These calculated values have been blurred a little, so none is exact.

The value we adopt for the approximate PBE0 transition level above valence band (+6/+4) of N_O-Ta_Hf in HZO (HfZrO₄) (#7, ordered alloy structure) (remark: the host may rearrange around N_O–Ta_Hf(+6); N_O–Ta_Hf(+6) may not be converged) is 1.6 eV.
This section concerns carbon occupying Ge or Si lattice sites at the interface of Si₀.₅Ge₀.₅ on (111)-oriented silicon (1.95 x 10^14 cm^-2) (remark: the alloy is an ordered stand-in), whose energy relative to the main interface site (in place of Ge, in the interior of Si0.5Ge0.5) in approximate DFT-r2SCAN is about 0.15 eV.
The value we adopt for the approximate DFT-HSE06 binding energy (positive if they attract) (between neutral defects) of S_O-v_Si in low quartz (silica) is 6.96 eV.
For the energy relative to the main interface site (as an interstitial, in the interface) for interstitial copper at the interface of germanium grown on (001)-oriented Si₀.₂₅Ge₀.₇₅ (1.59 x 10^14 cm^-2) (remark: another sort of site lies lower; the alloy is an ordered stand-in), the approximate DFT-HSE06 value is 0.04 eV.
The electron barrier from the lower sheet into the upper that approximate r2SCAN+rVV10 with HSE06 band edges assigns to the boron nitride/hafnium diselenide vdW heterojunction is about 3.58 eV.
The approximate DFT-HSE06 number for the valence band offset (In0.25Ga0.75N less GaN) of the interface of In0.25Ga0.75N on GaN(0001) is 0.24 eV.
As for Ba_Hf-Sr_Hf in monoclinic hafnia (#14), the transition level above valence band (-2/-4) with approximate PBE0 comes out at 2.8 eV.
Within approximate DFT-r2SCAN, the upper bound on the migration barrier (in all three dimensions) for Zn migration by the interstitial mechanism in YOF (R-3m, rhombohedral, charge 0) comes to 2.42 eV.
